For the model, tetragonal Cu4Mn (space group I4/m) gets an ML-estimated lattice constant a of 0.64 nm.
ML-estimated cell parameter a of P42/nbc NaGd(Te2O5)2 at 300 K: 0.81 nm
cubic BFeMnPd (F-43m) / ML-estimated lattice constant / 6.64 Å
A: tetragonal Ag2CoGeS4 [I-42m] has an ML-estimated lattice constant a of 5.50 Å.